Task: estimate the ML-r2SCAN result for ZnSeO4·H2O [P-1] (at 300 K).
Answer: lattice thermal conductivity κ_l in the absence of isotopic disorder 2.40 W/mK

Q: What does ML-r2SCAN+U give for lanthanum rhodium oxide (LaRhO3) [P3m1] (temperature: 300 K)?
A: The lattice thermal conductivity κ_l in the absence of isotopic disorder is 5.1 W/mK.

Q: What does ML-r2SCAN give for Ca2Bi2O5 [Ima2] (at 300 K)?
A: The lattice thermal conductivity κ_l in the absence of isotopic disorder is 1.70 W/mK.

Q: What does ML-r2SCAN give for lanthanum yttrium indium telluride (La3Y3In2Te12) [Cmc2_1] (temperature: 300 K)?
A: The lattice thermal conductivity κ_l in the absence of isotopic disorder is 1.02 W/mK.

Task: estimate the ML-r2SCAN result for CdHg4Te3S [P2_1] (temperature: 300).
Answer: direction-averaged phonon thermal conductivity of the isotopically pure crystal at 300 K from the Boltzmann transport equation with r2SCAN 0.295 W/mK

Q: What does ML-r2SCAN+rVV10 give for silver cadmium indium oxide (AgCdInO3) [Cm]?
A: The direction-averaged phonon thermal conductivity of the isotopically pure crystal at 300 K from the Boltzmann transport equation with r2SCAN is 3.3 W/mK.

Task: estimate the ML-r2SCAN+rVV10 result for K4Na2Sn2As5Pb [C2/m] (at 300 K).
Answer: lattice thermal conductivity κ_l in the absence of isotopic disorder 0.64 W/mK

Task: estimate the ML-r2SCAN result for ruthenium niobium oxide (RuNb2O6) [R3] (temperature: 300).
Answer: direction-averaged phonon thermal conductivity of the isotopically pure crystal at 300 K from the Boltzmann transport equation with r2SCAN 8.2 W/mK

Q: What does ML-r2SCAN give for calcium aluminum carbide (CaAl2C2) [Pnma] (temperature: 300 K)?
A: The lattice thermal conductivity κ_l in the absence of isotopic disorder is 13.7 W/mK.

Q: What does ML-r2SCAN+rVV10 give for beryllium platinum sulfide (BePt4S5) [P4_2/m] (temperature: 300 K)?
A: The lattice thermal conductivity κ_l in the absence of isotopic disorder is 29.1 W/mK.

Task: estimate the ML-r2SCAN+rVV10 result for Be2SnSiP4 [I-4] (at 300 K).
Answer: lattice thermal conductivity κ_l in the absence of isotopic disorder 49 W/mK

Task: estimate the ML-r2SCAN+rVV10 result for GeO [R3m].
Answer: direction-averaged phonon thermal conductivity of the isotopically pure crystal at 300 K from the Boltzmann transport equation with r2SCAN 13.7 W/mK